Machine-learning estimates for materials that may not exist

Calculations on PdCu$_{3}$/GaAs(110) with ML-r2SCAN meta-GGA yield an interface energy of 0.77 J/m².
With ML-r2SCAN meta-GGA, we obtain for YSb/Si(111), with interfacial Pt an interface energy of 0.10 J/m².
Calculations on ZrAs/AlN(0001) with ML-r2SCAN meta-GGA yield an interface energy of 2.04 J/m².
Calculations on WN/3C-SiC(110) with ML-r2SCAN meta-GGA yield an interface energy of -0.11 J/m².
With ML-r2SCAN meta-GGA, we obtain for CuGa2 on InP(110) an interface energy of 0.62 J/m².
Calculations on ZrCr$_{2}$/ZnTe(110) with ML-r2SCAN meta-GGA yield an interface energy of 0.45 J/m².
Calculations on RhGe/Ge(100) with ML-r2SCAN meta-GGA yield an interface energy of 0.99 J/m².
With ML-r2SCAN meta-GGA, we obtain for Ni$_{2}$In$_{3}$/6H-SiC(0001) an interface energy of 1.73 J/m².
With ML-r2SCAN meta-GGA, we obtain for NiSb/CdS(0001) an interface energy of 0.72 J/m².
Calculations on Hf$_{2}$Ga$_{3}$/InGaP$_{2}$(001) with ML-r2SCAN meta-GGA yield an interface energy of 0.38 J/m².
With ML-r2SCAN meta-GGA, we obtain for Ni2Si on AlGaN2(000-1) an interface energy of 2.22 J/m².
With ML-r2SCAN meta-GGA, we obtain for FeCo$_{2}$Si/6H-SiC(000$\bar{1}$) an interface energy of 3.03 J/m².